A fitted model's guesses:

Compound & Symmetry & Method & Predicted E$_{gap}$ [eV] \\
\hline
NiZr$_{2}$Te$_{4}$ & Cm & ML-r2SCAN+rVV10 & 0.00 \\